Machine-learning estimates, not calculations

Im-3m Li(100) on P-3m1 Co2AlSi2(01-11) was studied in ML-r2SCAN+rVV10, where its separation work equals 2 J m⁻².
the Be(0001)/WSi-terminated W₅Si₃(110) interface was studied in ML-r2SCAN+rVV10 (remark: this method has passed no lab check, and failed one on pairs that react), where its ideal work of separation (W_sep) equals 4.2 J m⁻².
Within ML-r2SCAN+rVV10, Al(111) on top of ZnAl₂O₄(111) (remark: this method failed a lab check: work of separation) is found to have a separation work of 2.5 J m⁻².
the Re(0001)/ZrSi(210) interface was studied in ML-r2SCAN+rVV10 (remark: this method has passed no lab check, and failed one on pairs that react), where its ideal work of separation (W_sep) equals 3.6 J m⁻².
Within ML-r2SCAN+rVV10, Fd-3m C(110) on Immm LiC(011) is found to have a separation work of 0.5 J m⁻².
YCu₅(112̄1) on top of Ba₂HfS₄(110) was studied in ML-r2SCAN+rVV10 (remark: this method failed a lab check: work of separation), where its separation work equals 1.3 J m⁻².
SrTiO₃(110) on top of Pb₂OClF(010) was studied in ML-r2SCAN+rVV10, where its separation work equals 0.7 J m⁻².
Within ML-r2SCAN+rVV10, Bi₃Se₄(0001) on top of Cu₃Al(100) is found to have a separation work of 1 J m⁻².
Within ML-r2SCAN+rVV10, Na(110) on top of Ta₂GaC(0001) is found to have a separation work of 1.5 J m⁻².
Within ML-r2SCAN+rVV10, Pm-3m CuAu3(100) on F-43m BeSe(110) (remark: this method failed a lab check: work of separation) is found to have a separation work of 1 J m⁻².
Within ML-r2SCAN+rVV10, Na(110) on top of NbSi₂(0001) is found to have a separation work of 1.1 J m⁻².
Within ML-r2SCAN+rVV10, P4/nmm TaMoN(001) on Fm-3m Ag(100) is found to have a separation work of 1.6 J m⁻².
Zn(0001) on top of KPrTe₂(101̄4) was studied in ML-r2SCAN+rVV10 (remark: this method failed a lab check: work of separation), where its separation work equals 0.6 J m⁻².
Pb₂ZrTiO₆(110) [perovskite (100)] on top of BaCu₂O₂(001) was studied in ML-r2SCAN+rVV10, where its separation work equals 2.4 J m⁻².
Os(0001) on Mg-ended MgB2(0001) (aluminium diboride structure) was studied in ML-r2SCAN+rVV10 (remark: this method has passed no lab check, and failed one on pairs that react), where its ideal work of separation (W_sep) equals 3.6 J m⁻².
Within ML-r2SCAN+rVV10, Hf₂Si(101) on top of VH₂(111) is found to have a separation work of 2.7 J m⁻².